## C2H5N4O3PZn [C2/c, #15], Ga on the C site, Δμ at the growth limit of lowest defect ΔHf
ML-r2SCAN with HSE06 band edges results
remark: further charges may be stable
defect formation energy at mid-gap: 2.76 eV

## Si70C15N15 glass (density 1.516 g/cm³)
ML-r2SCAN+rVV10 results
remark: a learned potential made the glass
ΔEf: 0.18 eV per atom

## Zr5Ge3 contact on AlGaSb2(110)
ML-r2SCAN with HSE06 band edges results
remark: this method failed a lab check
n-type Schottky barrier height: 0.39 eV

## amorphous Zn34Mg35Ga31 oxide
ML-r2SCAN+rVV10 results
remark: a learned potential made the glass
ΔEf: -2.14 eV per atom

## amorphous Se oxynitride with 17% N
ML-DFT-r2SCAN results
remark: a learned potential made the glass
formation energy E_f: -1.25 eV per atom

## Pnma BaCO3(001)/P6_3/mmc MoSe2(0001) interface
ML-r2SCAN+rVV10 results
remark: this method failed a lab check
work of separation per unit area: 0.28 J/m²

## Zr2Hf4Ga3C3 [Cmcm], (001) surface
ML-DFT-r2SCAN results
surface energy: 2.08 J/m²

## V4As3 contact on ZnO(000-1)
ML-DFT-r2SCAN results
interfacial energy σ: 0.27 J/m²

## Sc6CoSn2 [P-62m, #189], neutral vacant Sn site, Sn-rich
ML-DFT-r2SCAN results
ΔEf: 3.32 eV

## CoTiSe4 [P2/m, #10]
ML-r2SCAN+rVV10 results
Drude plasma frequency: 2.85 eV

## 2L-SnSe
ML-r2SCAN+rVV10 results
remark: this method failed a lab check
separation energy per unit area: 0.494 J/m²

## GaRh3 [Pnma]
ML-r2SCAN, quasi-harmonic to first order results
r²SCAN orientation-averaged coefficient of linear thermal expansion at 300 K: 10.0 ×10⁻⁶ K⁻¹

## Sr2Mg3Al6Zn9Pd12 [R3m, #160]
ML-DFT-r2SCAN results
E_f: -0.62 eV per atom

## Au3VSn4 [P-43m]
ML-r2SCAN+rVV10 results
shear modulus of elasticity: 19.6 GPa

## bcc Cr, dilute Ir dopant
ML-DFT-r2SCAN results
solution enthalpy referenced to the pure solute element: 0.01 eV

## interface between Cu(001) and orthorhombic perovskite-type SrHfO3(001)
ML-r2SCAN+rVV10 results
remark: this method failed a lab check
interface separation energy: 1.27 J/m²

## amorphous Sb55Y45 oxide
ML-DFT-r2SCAN results
remark: a learned potential made the glass
formation energy E_f: -2.58 eV per atom

## ScInAl2O6 [Pmc2_1, #26]
ML-DFT-r2SCAN results
high-frequency dielectric constant ε∞ (r2SCAN): 3.99

## Mn2NbO6 [P42nm], (100) surface, from the bulk band edges
ML-DFT-HSE06 results
E_vac − E_VBM: 7.86 eV

## Cs4V2O7 [C2/m, #12]
ML-DFT-r2SCAN results
electron effective mass: 6.1 m_0

## Th12Ga3P13Pd5 [P31m, #157]
ML-r2SCAN+rVV10 results
compression modulus: 116 GPa

## RbSr(BH4)3(100) [Pna2_1, #33]
ML-DFT-r2SCAN results
E_vac − E_VBM: 7.29 eV

## RhCr2Au [P4/mmm, #123]
ML-DFT-r2SCAN results
predicted electronic band gap: 0.00 eV

## BaNb2S6 [Pbcn]
ML-DFT-r2SCAN results
compression modulus: 50.6 GPa